These calculated values have been blurred a little, so none is exact

We ran approximate hybrid DFT (HSE06) on the Y_Zr-Ta_Hf complex in monoclinic HfZrO4 (space group Pc, #7) (ordered arrangement of the alloy atoms) (remark: some electrons of Ta_Hf–Y_Zr(-4) may be the host's own; some electrons of Ta_Hf(-3) may be the host's own) and found that its E_bind for (Ta_Hf–Y_Zr)⁴⁻ formed from Ta_Hf³⁻ + Y_Zr¹⁻ (positive if bound) is -0.22 eV.